Compound, Space group, Theory, Froehlich coupling parameter of the electron polaron
cubic TaRbO3, Fd-3m, ML-r²SCAN, 2.45
C5H9N2O8Gd, C2221, ML-r²SCAN+rVV10 and r²SCAN, 11.3